Predictions of a model fitted to DFT for materials that may not exist (not simulated directly):

SrLaFeHfO6 (Pc) by ML-r2SCAN+U and HSE06 => static dielectric constant ε0 31
NbCu3Pd3S2F20 (C2/m), Cu and Pd on each other's sites, charge: 0 by ML-r2SCAN meta-GGA => formation energy of a pair of neighbouring anti-site defects 0.6 eV